Surrogate-model predictions

{"compound": "diamond cubic Si", "space_group": "Fd-3m", "system": "As on Si's site next to interstitial Cu", "method": "surrogate HSE06", "binding energy (> 0 is attractive) for neutral defects [eV]": 0.43}
{"compound": "wurtzite aluminium nitride", "space_group": "No. 186", "system": "Ga_Al-Sr_Al complex", "method": "estimated HSE06", "binding energy (> 0 is attractive) for (Ga_Al-Sr_Al)^-1 from Ga_Al^0 + Sr_Al^-1 [eV]": -0.03}
{"compound": "corundum (aluminum(III) oxide)", "system": "Br_O-Si_Al complex", "method": "estimated HSE06", "remark": "shallow levels aren't counted", "transition level (-2/-4) above Ev [eV]": 8.06}
{"compound": "beta-Si3N4", "space_group": "P63/m", "system": "Ge on Si's site next to interstitial C", "method": "ML-HSE06", "remark": "shallow levels aren't counted", "double donor level (+2/+1) above Ev [eV]": 1.02}
{"compound": "4H-carborundum", "system": "Re_Si-Cu_i complex", "method": "ML-estimated HSE06", "remark": "shallow levels aren't counted", "acceptor level (0/-1) above Ev [eV]": 2.55}
{"compound": "β-Ga2O3", "space_group": "C2/m", "system": "Mn on Ga's site next to W on Ga's site", "method": "ML-estimated HSE06", "remark": "shallow levels aren't counted", "donor level (+1/0) above Ev [eV]": 2.75}
{"compound": "wurtzite gallium mononitride", "system": "O_N-Mn_i complex", "method": "estimated HSE06", "binding energy (> 0 is attractive) for neutral defects [eV]": 0.26}
{"compound": "anatase (titanium(IV) oxide)", "system": "Na_Ti-Si_Ti complex", "method": "surrogate HSE06", "remark": "shallow levels aren't counted", "transition level (-1/-3) above Ev [eV]": 1.63}